interface of β-AlxIn1−xGaO3 (x = 0.75) with β-(AlxGa1−x)2O3 (x = 0.625) on a (010) β-Al1.25In0.5Ga0.25O3 substrate by an ML model of a dielectric-dependent hybrid + SOC (remark: this method failed a lab check) → electron barrier from the first layer into the second 0.76 eV
orthorhombic ordered Cu5Si0.5Ge0.5P in Amm2 by ML-r²SCAN → shear modulus 43.9 GPa
C18H16MnAs2O16 in P-1 by ML-r2SCAN+rVV10 → hole mass 21.1 m_e
amorphous Ca0.54Si0.46O0.67N0.53 by ML-r2SCAN with HSE06's shift (remark: a learned potential made the glass; this method failed a lab check) → estimated Tauc gap 4.42 eV
single-layer PtS2 contacted by ZrSiS by ML-r2SCAN+rVV10 with HSE06 band edges (remark: this method failed a lab check) → electron barrier 0.72 eV
interface of KTaO3 with NaNbO3 on a (001) Ba0.5Ca0.5SnO3 substrate by an ML model of a dielectric-dependent hybrid + SOC (remark: this method failed a lab check) → hole barrier from the first layer into the second -0.19 eV
orthorhombic CuCdCsTe2 in Cmme by ML-HSE06 → estimated band gap 2.56 eV
Bi2OS2(001)/MgSb2O6(001) heterostructure, lattice match 2 by ML-r2SCAN+rVV10 with HSE06 band edges → valence offset (film less substrate) 1.72 eV